# Output of a DFT surrogate for known or invented materials

Calculations on amorphous Sn52Ga19In19Zn10 oxide with ML-r2SCAN+rVV10 (remark: a learned potential made the glass) yield an E_form of -1.79 eV per atom.